Estimates for ideal, clean interfaces

| Compound | Theory | Remark | Work of separation [J/m^2] |
|---|---|---|---|
| Ba3SiO5(001) with a WC(10-10) overlayer | estimated r2SCAN+rVV10 | this method failed a lab check: work of separation | 0.82 |
| TaB2(0001) with a FePt(001) overlayer | estimated r2SCAN+rVV10 | - | 6.12 |
| BaI2(100) with a Ge2ON2(110) overlayer | estimated r2SCAN+rVV10 | - | 0.74 |
| CoSi2(111) with a TiRe(111) overlayer | estimated r2SCAN+rVV10 | - | 5 |